| crystal | theory | specific interfacial energy [J/m²] |
|---|---|---|
| 3C-SiC(001)/GdSi interface | ML-r2SCAN | 1.93 |
| NiAs2 on diamond(001) | ML-r2SCAN | 4.10 |
| AlAs(001)/WNi<sub>4</sub> interface | ML-r2SCAN | 0.92 |
| 4H-SiC(0001)/Ta interface | ML-r2SCAN | 0.92 |
| c-BN(110)/BaGe<sub>6</sub> interface | ML-r2SCAN | 2.98 |
| AlAs(110)/Zr<sub>5</sub>Si<sub>3</sub> interface | ML-r2SCAN | 0.71 |
| InP(110)/Ti<sub>2</sub>AlC interface | ML-r2SCAN | -0.36 |
| InP(110)/TaSn<sub>2</sub> interface | ML-r2SCAN | 0.82 |
| ScNi2 on Ga2AsSb(001) | ML-r2SCAN | 0.16 |
| Mo3Si on diamond(110) | ML-r2SCAN | 4.15 |
| GaP(001)/Ba interface | ML-r2SCAN | -1.71 |
| V3B2 on 3C-SiC(110) | ML-r2SCAN | 2.59 |